Values estimated by a neural network for materials that may not exist:

We ran ML-r2SCAN+U on a Li3NiFeSc3O8(0 1 0) slab (space group C222) (from the bulk band edges) and found that its IP is 4.03 eV.
When a CuRhS2(01-12) slab (space group R3m) (from the bulk band edges) is calculated with ML-r2SCAN+rVV10, the IP is 5.49 eV.
We ran ML-r2SCAN+rVV10 on a Lu2Te3(0 1 1) slab (space group Immm) (from the bulk band edges) and found that its IP is 5.41 eV.
We ran ML-r2SCAN meta-GGA on the (101) surface of ZnGeSiO5 (space group Pcca) (from the bulk band edges) and found that its IP is 7.89 eV.